Estimates from a network trained on simulations for materials that may not exist.

Calculations on tetragonal MoMn₂Ni₉ in #123 with ML-r²SCAN yield an E_form of -0.12 eV per atom. With ML-r2SCAN+rVV10, we obtain for trigonal CuCoAuSe₃ in #164 an intraband plasma frequency of 2.08 eV. Calculations on melt-quenched amorphous Li₄₃Se₅₇ with ML-r2SCAN+D3 (remark: a learned potential made the glass) yield a predicted band gap (tail states excluded) of 1.90 eV. Calculations on monoclinic CuTa₆Nb₃O₂₀ in #5 with ML-HSE06 yield a predicted E_gap of 1.05 eV. Calculations on Nb replacing W in monoclinic strontium magnesium tungstate (Sr₂MgWO₆) in #14 with ML-r2SCAN with HSE06 band edges (remark: further charges may be stable) yield a (0/−) defect level above the top of the valence band of 1.03 eV. With ML-r²SCAN, we obtain for a-Ti₄₀Zr₆₀ (remark: a learned potential made the glass; the modulus is about 15% above a fully relaxed glass's) an E of 69 GPa. Calculations on the γ-Sr₂GeSe₄(010)/hexagonal BN(0001) heterojunction with ML-r2SCAN+rVV10 with HSE06 band edges yield a valence band offset of Sr₂GeSe₄ with respect to BN of 2.27 eV. Calculations on Ho on α-Ga2O3(0001) with ML-r²SCAN yield a specific interfacial energy of -7.05 J/m^2. Calculations on monoclinic TlSc₇Ga₁₆O₃₆ in #6 with ML-r2SCANh yield an E_form of -2.56 eV per atom. With an ML model of a dielectric-dependent hybrid + SOC, we obtain for the junction between PbHfO₃ and AgNbO₃ grown on PbHfO₃(001) (remark: this method failed a lab check) a valence band offset of PbHfO₃ with respect to AgNbO₃ of 0.00 eV. With ML-r2SCAN+rVV10 with HSE06 band edges, we obtain for the orthorhombic LaInO₃(100)/cubic Ca₃BiN(100) heterojunction a valence band offset of LaInO₃ with respect to Ca₃BiN of -3.83 eV. Calculations on an Y-on-Sb antisite defect in cubic Ba₃Y₂Sb₂PbO₁₂ in #225 with ML-r2SCAN with HSE06 band edges (remark: further charges may be stable) yield a (+/0) defect level above the top of the valence band of 0.65 eV.